Values estimated by a neural network (not calculations).

formula	theory	remark	formation energy [eV atom⁻¹]
glassy Si0.85Ga0.15O1.13N0.53	ML-DFT-r2SCAN	a learned potential made the glass	-2.2
amorphous Ge40As8Se46Sb6	ML-r2SCAN+D3	a learned potential made the glass	-0.1
glassy Se47S36As11Ga6	ML-r2SCAN+D3	a learned potential made the glass	0.0
glassy Te84Sb16	ML-r2SCAN+D3	a learned potential made the glass	0.1
glassy Se87Ga13	ML-r2SCAN+D3	a learned potential made the glass	-0.1
glassy Te42Se32As26	ML-r2SCAN+D3	a learned potential made the glass	0.1
amorphous Sb63Al32La5 oxide	ML-DFT-r2SCAN	a learned potential made the glass	-2.3
glassy La2O3–SiO2–Al2O3 (49.2 mol% La2O3, 48.5 mol% SiO2, 2.3 mol% Al2O3)	ML-DFT-r2SCAN	a learned potential made the glass	-3.5
amorphous Ge30Si5Se65	ML-r2SCAN+D3	a learned potential made the glass	-0.2
amorphous Si64Y15Ta11Ti10 oxynitride with 23% N	ML-DFT-r2SCAN	a learned potential made the glass	-2.6
glassy Al2O3–MgO–La2O3–Ga2O3 (40.8 mol% Al2O3, 40 mol% MgO, 13.6 mol% La2O3, 5.6 mol% Ga2O3)	ML-DFT-r2SCAN	a learned potential made the glass	-3.1
glassy Se46S29Si14Cu11	ML-r2SCAN+D3	a learned potential made the glass	-0.3
glassy Al2O3-La2O3 (molar ratio 79:21)	ML-DFT-r2SCAN	a learned potential made the glass	-3.3
glassy SiO2-La2O3 (molar ratio 96.4:3.6)	ML-DFT-r2SCAN	a learned potential made the glass	-3.0
glassy TiO2-SiO2 (molar ratio 74:26)	ML-DFT-r2SCAN	a learned potential made the glass	-2.9
glassy Te63Se16As15Si6	ML-r2SCAN+D3	a learned potential made the glass	0.0
amorphous As79S21	ML-r2SCAN+D3	a learned potential made the glass	0.1
glassy Y0.63La0.37O1.33N0.12	ML-DFT-r2SCAN	a learned potential made the glass	-3.2
amorphous As46Se54	ML-r2SCAN+D3	a learned potential made the glass	0.0
amorphous Sb72Ti28 oxynitride with 33% N	ML-DFT-r2SCAN	a learned potential made the glass	-1.5
amorphous As16Ga14S70	ML-r2SCAN+D3	a learned potential made the glass	-0.2
glassy SrO–SiO2–Al2O3 (68.8 mol% SrO, 23.7 mol% SiO2, 7.5 mol% Al2O3)	ML-DFT-r2SCAN	a learned potential made the glass	-3.2
glassy Al0.64Y0.36O1.17N0.22	ML-DFT-r2SCAN	a learned potential made the glass	-3.0
glassy La2O3–SiO2–SrO–Sc2O3 (45.5 mol% La2O3, 28.4 mol% SiO2, 22.4 mol% SrO, 3.7 mol% Sc2O3)	ML-DFT-r2SCAN	a learned potential made the glass	-3.4